Predictions of a model fitted to DFT for real and hypothetical materials:

intermetallic YZn$_3$ (P6$_3$/mmc, no. 194), (20-21) slab; ML-DFT (r2SCAN); vacuum work function 3.8 eV
intermetallic Ca$_2$RhZn (Amm2, no. 38), (100) slab; ML-DFT (r2SCAN); vacuum work function 2.6 eV
nickel carbide (Ni$_5$C$_2$) (C2/c, no. 15), (311) slab; ML-RPBE; vacuum work function 4.8 eV
lithium manganese gallium sulfide (Li$_2$Mn$_2$GaS$_5$) (P2$_1$, no. 4), (001) slab; ML-DFT (r2SCAN); vacuum work function 5.7 eV
SrCa$_3$Si$_{12}$Au$_{16}$ (P6/mmm, no. 191), (10-10) slab; ML-DFT (r2SCAN); vacuum work function 4.3 eV
Pd12CuBi3 (P4/mmm), (112) surface; ML-DFT (r2SCAN); vacuum work function 4.6 eV
intermetallic Ti$_{16}$Al$_{12}$Fe$_9$Co$_{27}$ (P4/mmm, no. 123), (104) slab; ML-r2SCAN+rVV10; vacuum work function 4.7 eV
intermetallic TbCr$_4$Ga$_8$ (P4$_2$/mnm, no. 136), (110) slab; ML-DFT (r2SCAN); vacuum work function 4.2 eV
Zr$_2$BSe (R-3m, no. 166), (10-11) slab; ML-r2SCAN+rVV10; vacuum work function 4.0 eV
intermetallic W$_3$Hg$_2$Ir$_4$ (P-3m1, no. 164), (0001) slab; ML-DFT (r2SCAN); vacuum work function 4.7 eV
intermetallic Y$_2$Ni$_3$Rh (R-3m, no. 166), (0001) slab; ML-DFT (r2SCAN); vacuum work function 2.9 eV
intermetallic Cu$_2$ZrIn (Fm-3m, no. 225), (331) slab; ML-DFT (r2SCAN); vacuum work function 4.3 eV
intermetallic Co$_3$NiPt$_2$ (P4/mmm, no. 123), (103) slab; ML-DFT (r2SCAN); vacuum work function 5.0 eV
yttrium silver selenide (YAg$_3$Se$_4$) (Pmn2$_1$, no. 31), (010) slab; ML-DFT (r2SCAN); vacuum work function 5.8 eV
tetragonal Mg-Ru-Pd-In compound Mg₂RuPdIn₂ (P4₂/nnm), (210) face; ML-DFT (r2SCAN); vacuum work function 4.0 eV
intermetallic Hf$_6$Mn$_4$Fe$_3$Co$_8$ (C2/m, no. 12), (001) slab; ML-DFT (r2SCAN); vacuum work function 4.0 eV